ML-r2SCAN with HSE06's shift predicts that amorphous aluminum boron oxynitride (B/(Al+B) = 0.2, N/(N+O) = 0.05) (remark: a learned potential made the glass; this method failed a lab check) has an estimated Tauc bandgap Eg of 5.75 eV. ML-r2SCAN with HSE06's shift predicts that amorphous Sb50Ge10Se40 (remark: a learned potential made the glass; this method failed a lab check) has an estimated Tauc bandgap Eg of 0.57 eV. ML-r2SCAN with HSE06's shift gives amorphous P10Ge6Te38S46 (remark: a learned potential made the glass; this method failed a lab check) an estimated Tauc bandgap Eg of 0.94 eV. ML-r2SCAN with HSE06's shift predicts that amorphous Zn67Ba21Al12 oxide (remark: a learned potential made the glass; this method failed a lab check) has an estimated Tauc bandgap Eg of 2.88 eV. ML-r2SCAN with HSE06's shift predicts that amorphous Ge3Se75Te22 (remark: a learned potential made the glass; this method failed a lab check) has an estimated Tauc bandgap Eg of 1.02 eV. ML-r2SCAN with HSE06's shift predicts that amorphous Se-Si (20 at.% Si, balance Se) (remark: a learned potential made the glass; this method failed a lab check) has an estimated Tauc bandgap Eg of 1.80 eV. ML-r2SCAN with HSE06's shift gives amorphous Hf63Mg31Y6 oxide (remark: a learned potential made the glass; this method failed a lab check) an estimated Tauc bandgap Eg of 5.59 eV. ML-r2SCAN with HSE06's shift gives amorphous Si62Ba24Hf14 oxide (remark: a learned potential made the glass; this method failed a lab check) an estimated Tauc bandgap Eg of 6.26 eV.